Estimates, from a fitted model

For each compound: ML-estimated Debye temperature [kelvins]; ML-estimated formation enthalpy [eV/at.]; ML-estimated atomic volume [Å³]; ML-estimated thermal conductivity [W/(m K)]
Pt1 Sm1 Sn2 is 222 -0.9 23.0 16.5
Zr2Fe0.8Ru0.2 is 259 -0.22 19.08 10.4
Sr2GdPbO6 is 358 -2.7 15.02 1.79
Eu1 Ni1 Sn3 is 218 -0.53 23.6 17.1
Lu1 Ni6 Si6 (P6/mmm) is 504 -0.57 12.63 22.8
C2 Cu1 Mn2 P2 Sr2 (I4/mmm) is 336 -0.51 17.40 3.34
Na2In2As3 is 214 -0.42 25.3 1.59
Ga2 P1 is 341 -0.30 20.3 8.3
Ni0.06Ge0.94 is 327 0.01 19.39 20.2
Cu9 Lu1 Sc2 is 308 -0.24 14.45 41.8
LuTlRh4 is 241 -0.40 16.71 14.4
Cu1 Pd2 Te2 is 200 -0.33 19.60 11.8
Ni1 O4 Sr1 Ta1 is 417 -2.7 12.41 2.86
Ag1 Sc1 Si2 is 427 -0.45 16.92 22.6
AlBSb2 is 344 0.02 22.8 35.1
B3 Ba1 Pt1 is 384 -0.47 14.45 19.0
LaTe0.3Ni4.7 is 346 -0.32 14.79 21.0
Mg2AlPd9 is 293 -0.51 14.93 38.8
Fe1 Lu2 Si2 is 340 -0.74 18.01 3.05
InBi0.08Sb0.92 is 199 -0.14 34.3 4.58
H1 K2 O10 Os2 is 206 -1.2 15.58 1.62
Ba5Ag6H3I12Br is 125 -1.2 33.1 0.325
Ta2V3.41Si0.59 is 370 -0.25 14.95 10.7
Al4 Fe1 Y2 Zn2 is 409 -0.46 17.96 17.0